compound & space group & functional & remark & result \\
\hline
tetragonal HfScLa & I4mm, tetragonal & ML-r2SCAN meta-GGA & - & estimated Eg 0.00 eV \\
GaSb/MgS0.5Te0.5 on ZnTe(001) & - & ML-HSE06 + spin-orbit coupling & this method failed a lab check & VBO (first layer − the second layer) 1.73 eV \\
monoclinic La2Si2O7 & C2/m, monoclinic & ML-r2SCAN meta-GGA & - & hole effective mass 2.95 m0 \\
melt-quenched amorphous As14Ge33S53 & - & ML-r²SCAN+D3 & a learned potential made the glass & formation energy per atom -0.18 eV atom⁻¹ \\
Na3Zn3In2GaSe9 & R-3m & ML-r2SCAN meta-GGA & - & orientation-averaged linear expansion coefficient α(300 K) 17.5 ppm/K \\
YSc2ZnAg2Sn & P-6m2 & ML-r2SCAN meta-GGA & - & compression modulus 80 GPa \\
orthorhombic AuGaN2 & Pna2_1, orthorhombic & ML-r2SCAN meta-GGA & - & static dielectric constant 14.0 \\
melt-quenched amorphous SiTaOxNy (Si:Ta = 86:14, O:N = 88:12) & - & an ML model of a learned potential & - & volumetric mass density 3.06 g/cm³ \\
amorphous Si51La31Al18 oxynitride with 34% N & - & ML-HSE06 hybrid DFT & a learned potential made the glass & estimated electronic gap counting tail states 4.22 eV \\
face-centered cubic Ag(100)/spinel MgSc2S4(100) stack & - & ML-r²SCAN+rVV10 with HSE06 band edges & this method failed a lab check & barrier height ΦBn 0.33 eV \\
triclinic TiTaS6 & P-1, triclinic & ML-r²SCAN+rVV10 & - & hole effective mass 1.82 m0 \\
rhombohedral LiPdH3 & R-3c, rhombohedral & ML-r2SCAN meta-GGA & - & estimated Eg 0.00 eV \\